monolayer GeSe on CoSi2(111) by ML-r²SCAN+rVV10 with HSE06 band edges (remark: this method failed a lab check) → n-SBH 1.2 eV
1L MoSe2 on a Pb(100) electrode by ML-r²SCAN+rVV10 with HSE06 band edges (remark: this method failed a lab check) → n-SBH 0.5 eV
1L PtTe2 on a NbC(100) electrode by ML-r²SCAN+rVV10 with HSE06 band edges (remark: this method failed a lab check) → n-SBH 0.5 eV
monolayer Bi2Se3 on NiAl(110) by ML-r²SCAN+rVV10 with HSE06 band edges (remark: this method failed a lab check) → n-SBH -0.7 eV
1L arsenene on a Pb(111) electrode by ML-r²SCAN+rVV10 with HSE06 band edges (remark: this method failed a lab check) → n-SBH 0.6 eV
monolayer PdSe2 on RuAl(110) by ML-r²SCAN+rVV10 with HSE06 band edges (remark: this method failed a lab check) → n-SBH 1.0 eV
1L WSe2 on a NiAl(110) electrode by ML-r²SCAN+rVV10 with HSE06 band edges (remark: this method failed a lab check) → n-SBH 0.7 eV
monolayer BiOBr on Td-MoTe2 by ML-r²SCAN+rVV10 with HSE06 band edges (remark: this method failed a lab check) → n-SBH -0.1 eV
1L α-In2Se3 (tetrahedral In down) on a TaSe2 electrode by ML-r²SCAN+rVV10 with HSE06 band edges (remark: this method failed a lab check) → n-SBH 1.3 eV
1L WSe2 on a NiTe2 electrode by ML-r²SCAN+rVV10 with HSE06 band edges (remark: this method failed a lab check) → n-SBH 1.1 eV
1L MoSSe (Se side down) on a WSi2(110) electrode by ML-r²SCAN+rVV10 with HSE06 band edges (remark: this method failed a lab check) → n-SBH 0.7 eV
1L Bi2Se3 on an Al(111) electrode by ML-r²SCAN+rVV10 with HSE06 band edges (remark: this method failed a lab check) → n-SBH -0.9 eV
1L MoSi2N4 on a Hf(10-10) electrode by ML-r²SCAN+rVV10 with HSE06 band edges (remark: this method failed a lab check) → n-SBH 0.0 eV
1L PtTe2 on a W(100) electrode by ML-r²SCAN+rVV10 with HSE06 band edges (remark: this method failed a lab check) → n-SBH 1.2 eV
monolayer WSi2N4 on Hf(0001) by ML-r²SCAN+rVV10 with HSE06 band edges (remark: this method failed a lab check) → n-SBH 0.8 eV
1L ZrNCl on a Re(10-10) electrode by ML-r²SCAN+rVV10 with HSE06 band edges (remark: this method failed a lab check) → n-SBH 0.1 eV
1L arsenene on a Mo(110) electrode by ML-r²SCAN+rVV10 with HSE06 band edges (remark: this method failed a lab check) → n-SBH 0.8 eV
monolayer HfS2 on Hf(0001) by ML-r²SCAN+rVV10 with HSE06 band edges (remark: this method failed a lab check) → n-SBH 0.4 eV
1L GaS on a Pt(110) electrode by ML-r²SCAN+rVV10 with HSE06 band edges (remark: this method failed a lab check) → n-SBH 1.0 eV
monolayer BiOCl on Ti2CCl2 by ML-r²SCAN+rVV10 with HSE06 band edges (remark: this method failed a lab check) → n-SBH 0.0 eV
1L PdS2 on a RuO2(110) electrode by ML-r²SCAN+rVV10 with HSE06 band edges (remark: this method failed a lab check) → n-SBH 1.2 eV
monolayer α-In2Se3 (tetrahedral In down) on Ru(10-10) by ML-r²SCAN+rVV10 with HSE06 band edges (remark: this method failed a lab check) → n-SBH 0.2 eV
1L WSe2 on a RhTe2 electrode by ML-r²SCAN+rVV10 with HSE06 band edges (remark: this method failed a lab check) → n-SBH 1.3 eV
1L SnO on a Sn(101) electrode by ML-r²SCAN+rVV10 with HSE06 band edges (remark: this method failed a lab check) → n-SBH 1.8 eV
1L ZrS3 on a Ru(10-11) electrode by ML-r²SCAN+rVV10 with HSE06 band edges (remark: this method failed a lab check) → n-SBH 0.1 eV
1L SnS on a Zn(0001) electrode by ML-r²SCAN+rVV10 with HSE06 band edges (remark: this method failed a lab check) → n-SBH 0.9 eV
1L MoSi2N4 on a HfN(100) electrode by ML-r²SCAN+rVV10 with HSE06 band edges (remark: this method failed a lab check) → n-SBH -0.1 eV
1L WSSe (S side down) on an Al(110) electrode by ML-r²SCAN+rVV10 with HSE06 band edges (remark: this method failed a lab check) → n-SBH 0.3 eV
1L phosphorene on a Ru(10-10) electrode by ML-r²SCAN+rVV10 with HSE06 band edges (remark: this method failed a lab check) → n-SBH 0.6 eV
1L GaTe on an Ag(110) electrode by ML-r²SCAN+rVV10 with HSE06 band edges (remark: this method failed a lab check) → n-SBH 0.4 eV
1L MoSe2 on a Sc(0001) electrode by ML-r²SCAN+rVV10 with HSE06 band edges (remark: this method failed a lab check) → n-SBH 0.7 eV